At the ML-r²SCAN level, the (22-43) facet of vanadium germanide VGe2 [P6_222] shows a surface energy σ of 1.34 J/m^2.
At the ML-HSE level, SbO [R-3m] shows a predicted band-gap energy of 0.00 eV.
According to ML-r²SCAN, amorphous Cu54Ge46 oxide (remark: a learned potential made the glass) has a static dielectric constant ε_0 of 9.6.
At the ML-r²SCAN level, the niobium vanadium oxide NbVO5 [P4/n] (T/K = 300) shows a lattice thermal conductivity κ_l in the absence of isotopic disorder of 5.6 W/m·K.
According to ML-r2SCAN+rVV10, β-NaFeO2-type LiGaSe2 has a directionally averaged lattice thermal conductivity κ_l at 300 K for a monoisotopic composition (Peierls–Boltzmann equation, r2SCAN) of 8.1 W/m·K.
At the ML-r2SCAN+rVV10 with HSE06 band edges level, a cubic osmium monosilicide (110)/cubic silicon(110) stack, fit 2 shows an E_v(OsSi) - E_v(Si) of 0.54 eV.
At the ML-HSE level, the (211) facet of indium tantalum oxide In2TaO5 [P1] (from the bulk band edges) shows an ionization potential (IP) of 6.51 eV.
According to ML-r2SCAN+rVV10 with HSE06 band edges, tetragonal indium(101)/orthorhombic CaPtO3(001) (remark: this method failed a lab check) has a barrier height Φ_Bn of 1.43 eV.